Estimates, from a fitted model

For each compound: ML-estimated highest Γ-point phonon frequency [meV]; ML-estimated Debye temperature [K]
As3O4RbSr4, 80.5, 273
As₀.₉₅Sb₁.₀₅O₃, 98.1, 241
Ca2ZnP2, 40.2, 401
V2Se2O11, 129, 396
Y₂W₂O₉, 112, 403
Ti3Sc3C, 61.1, 420
Ge₀.₀₄Si₀.₉₆, 64.9, 598
NdScSe₃, 31.7, 258
C₂KNi, 241, 289
KP3, 75.0, 234
PtC2O3, 244, 223
hexagonal C₀.₉₆Al₀.₀₄ (P6₃/mmc), 211, 835
DyY₄AsSe₂O₈, 88.8, 366
monoclinic Ni₀.₉₈Zn₀.₀₂MoO₄ (C2/m), 117, 429
Li₀.₀₅Ca₀.₉₅Co₂O₅, 93.4, 437
CaLuBO4, 170, 429
Rb₂CrMnF₇, 65.9, 346
GdInOSe2, 57.2, 225
Sm₂Sc₁₇Si₁₄, 48.2, 482
RbHgAs₃O₉, 120, 289
ScSmO, 47.8, 357
Cd₂FeCl₆, 34.6, 195
Fe₃Sb₂Cl₄O₄, 83.9, 233
Sr₀.₁Ba₀.₉S, 26.6, 244